Estimated by a model fitted to DFT

{"formula": "4H-SiC", "case": "Ti at a site normally held by C immediately neighbouring the Ga_C substitutional defect", "xc": "ML-predicted HSE06", "binding energy (positive if they attract) (Ga_C(-1) + Ti_C(0) → Ga_C–Ti_C(-1)) [eV]": 0.09}
{"formula": "corundum (Al2O3)", "case": "Fe_Al-Zr_Al pair", "xc": "estimated HSE06", "fixed-charge binding energy for Fe_Al(-1) + Zr_Al(0) → Fe_Al–Zr_Al(-1) [eV]": 0.84}
{"formula": "ferroelectric orthorhombic HfO2", "case": "Al substituting for Hf next to Si on the O site", "xc": "ML-estimated HSE06", "complex binding energy for total charge +3 [eV]": 3.06}
{"formula": "wurtzite GaN", "case": "In on Ga's site next to W on Ga's site", "xc": "ML-estimated HSE06", "binding energy (attraction positive) for In_Ga(0) + W_Ga(+1) → In_Ga–W_Ga(+1) [eV]": 0.06}
{"formula": "zinc-blende InP", "case": "calcium atom occupying an indium site paired with cadmium in place of one indium atom", "xc": "ML-HSE06", "energy released by the reaction Ca_In(-1) + Cd_In(-1) + h⁺ → Ca_In–Cd_In(-1) [eV]": 0}
{"formula": "cubic Y2O3", "sg": "Ia-3", "case": "single Zn atom replacing Y as a nearest neighbour of Be substituting for Y", "xc": "ML-estimated HSE06", "binding energy (positive if they attract) (Fermi level at mid-gap) [eV]": 0.15}
{"formula": "2H-MoS2", "sg": "P63/mmc", "case": "nearest-neighbor pair of an O atom at an interstitial site and a Ga_Mo substitution", "xc": "surrogate HSE06", "fixed-charge binding energy (q = -2) [eV]": 0.09}
{"formula": "wurtzite AlN", "sg": "P63mc", "case": "nearest-neighbour pair of substitutional Zr on the Al site and one Nb atom in place of a host Al atom", "xc": "surrogate HSE06", "binding energy (positive if they attract) (Nb_Al(+1) + Zr_Al(+1) → Nb_Al–Zr_Al(+2)) [eV]": -0.23}
{"formula": "bixbyite In2O3", "case": "1NN complex of the N interstitial with Si substituting for In", "xc": "surrogate HSE06", "binding energy associated with Si_In(+1) + N_i(0) → Si_In–N_i(+1) [eV]": 1.05}
{"formula": "α-quartz silica", "sg": "No. 154", "case": "Cu substituting for Si next to vanadium in an interstitial position", "xc": "estimated hybrid DFT (HSE06)", "binding energy of the complex for Cu_Si× + vanadium_i•• ⇌ (Cu_Si–vanadium_i)•• (positive means attraction) [eV]": 2.63}
{"formula": "silicon", "case": "S_Si-Cu_i pair", "xc": "ML-predicted HSE06", "energy lowering upon pairing, S_Si(0) + Cu_i(0) → S_Si–Cu_i(0) [eV]": 1.14}
{"formula": "germanium", "case": "complex of a single Li interstitial and the Sr_Ge substitutional defect at nearest-neighbour separation", "xc": "ML-HSE06", "pair binding energy for a Fermi level at mid-gap [eV]": 0.76}